ML estimates for real and hypothetical materials (not simulated directly):

According to ML-r²SCAN+rVV10 with HSE06 band edges, monoclinic MoO2(10-1) deposited on Nd2O2Se(0001) (remark: this method failed a lab check; 4f levels left out) has an n-type Schottky barrier of 1.8 eV.
According to ML-r²SCAN+rVV10 with HSE06 band edges, In(101) deposited on Sr3Sn2O7(100) (remark: this method failed a lab check) has an n-type Schottky barrier of 0.4 eV.
At the ML-r²SCAN+rVV10 with HSE06 band edges level, Fm-3m NbC(100) on Fd-3m Si(100) (remark: this method failed a lab check) shows an n-type Schottky barrier of 0.7 eV.
At the ML-r²SCAN+rVV10 with HSE06 band edges level, YSb(100) deposited on K2Se3(110) (remark: this method failed a lab check) shows an n-type Schottky barrier of 0.4 eV.
At the ML-r²SCAN+rVV10 with HSE06 band edges level, Ta(110) deposited on BaMg2As2(0001) (remark: this method failed a lab check) shows an n-type Schottky barrier of 0.1 eV.
At the ML-r²SCAN+rVV10 with HSE06 band edges level, MoP(0001) deposited on Sb2Se3(100) (remark: this method failed a lab check) shows an n-type Schottky barrier of 0.7 eV.
According to ML-r²SCAN+rVV10 with HSE06 band edges, Ti3AlN(100) deposited on RuTe2(110) (remark: this method failed a lab check) has an n-type Schottky barrier of -0.3 eV.
According to ML-r²SCAN+rVV10 with HSE06 band edges, ScPt3(110) deposited on Cu3NbS4(110) (remark: this method failed a lab check) has an n-type Schottky barrier of 1.1 eV.
According to ML-r²SCAN+rVV10 with HSE06 band edges, Al(111) deposited on Na3OCl(100) (remark: this method failed a lab check) has an n-type Schottky barrier of 0.1 eV.
At the ML-r²SCAN+rVV10 with HSE06 band edges level, Ir(110) deposited on AlN(0001)B, coincidence cell 2 (remark: this method failed a lab check) shows an n-type Schottky barrier of 3.0 eV.
According to ML-r²SCAN+rVV10 with HSE06 band edges, ZrSi2(010) deposited on MgB4(101) (remark: this method failed a lab check) has an n-type Schottky barrier of 0.8 eV.
At the ML-r²SCAN+rVV10 with HSE06 band edges level, NiSb(10-11) deposited on PtO2(010) (remark: this method failed a lab check) shows an n-type Schottky barrier of 1.0 eV.
According to ML-r²SCAN+rVV10 with HSE06 band edges, ZrMo2(111) deposited on GeSb2Te4(0001) (remark: this method failed a lab check) has an n-type Schottky barrier of 0.1 eV.
According to ML-r²SCAN+rVV10 with HSE06 band edges, ScPd3(111) deposited on GdAlO3(001) (remark: this method failed a lab check; 4f levels left out) has an n-type Schottky barrier of 3.1 eV.
According to ML-r²SCAN+rVV10 with HSE06 band edges, ErMg(110) deposited on BaWO4(001) (remark: this method failed a lab check; 4f levels left out) has an n-type Schottky barrier of 0.9 eV.
At the ML-r²SCAN+rVV10 with HSE06 band edges level, Pm-3m LaB6(111) on F-43m ZnS(111)B, fit 4 (remark: this method failed a lab check) shows an n-type Schottky barrier of 1.3 eV.
According to ML-r²SCAN+rVV10 with HSE06 band edges, TiSi(210) deposited on CdZnTe2(100) [zincblende (110)] (remark: this method failed a lab check) has an n-type Schottky barrier of 0.6 eV.
At the ML-r²SCAN+rVV10 with HSE06 band edges level, ScPd3(111) deposited on BaMg2Sb2(0001) (remark: this method failed a lab check) shows an n-type Schottky barrier of 0.4 eV.
At the ML-r²SCAN+rVV10 with HSE06 band edges level, P63/mmc Ti3Al(10-10) on Pn-3m SiC2N4(110) (remark: this method failed a lab check) shows an n-type Schottky barrier of 2.6 eV.
According to ML-r²SCAN+rVV10 with HSE06 band edges, MoSi2(001) deposited on Bi2O3(010) (remark: this method failed a lab check) has an n-type Schottky barrier of 1.0 eV.
At the ML-r²SCAN+rVV10 with HSE06 band edges level, Au(111) deposited on Ba2ZrO4(001) (remark: this method failed a lab check) shows an n-type Schottky barrier of 2.8 eV.
At the ML-r²SCAN+rVV10 with HSE06 band edges level, Cu(110) deposited on GdTaO4(11-1) (remark: this method failed a lab check; 4f levels left out) shows an n-type Schottky barrier of 1.3 eV.
According to ML-r²SCAN+rVV10 with HSE06 band edges, NbGe2(0001) deposited on Sr3V2O8(0001) (remark: this method failed a lab check) has an n-type Schottky barrier of 0.9 eV.
According to ML-r²SCAN+rVV10 with HSE06 band edges, Pnma Pt3Ge2(100) on Fm-3m LiH(100) (remark: this method failed a lab check) has an n-type Schottky barrier of 1.6 eV.
At the ML-r²SCAN+rVV10 with HSE06 band edges level, FeRh(100) deposited on Ge2As2Te5(0001) (remark: this method failed a lab check) shows an n-type Schottky barrier of 0.0 eV.
At the ML-r²SCAN+rVV10 with HSE06 band edges level, Ra(110) deposited on Sr2SnS4(100), coincidence cell 2 (remark: this method failed a lab check) shows an n-type Schottky barrier of 0.5 eV.
According to ML-r²SCAN+rVV10 with HSE06 band edges, WC(10-10) deposited on AlSb(110) (remark: this method failed a lab check) has an n-type Schottky barrier of 0.7 eV.
According to ML-r²SCAN+rVV10 with HSE06 band edges, NbRu(111) deposited on SrGa4O7(110) (remark: this method failed a lab check) has an n-type Schottky barrier of 0.3 eV.
According to ML-r²SCAN+rVV10 with HSE06 band edges, Ru(10-11) deposited on TiO2(112) [I41/amd] (remark: this method failed a lab check) has an n-type Schottky barrier of 0.4 eV.
According to ML-r²SCAN+rVV10 with HSE06 band edges, Pnma Ni2Si(001) on P42/nmc HfO2(101), fit 2 (remark: this method failed a lab check) has an n-type Schottky barrier of 2.2 eV.
At the ML-r²SCAN+rVV10 with HSE06 band edges level, SrSn2As2(0001) deposited on BP(111)B (remark: this method failed a lab check) shows an n-type Schottky barrier of 1.2 eV.
At the ML-r²SCAN+rVV10 with HSE06 band edges level, TiAl3(112) deposited on Al4CO4(010), coincidence cell 2 (remark: this method failed a lab check) shows an n-type Schottky barrier of 1.6 eV.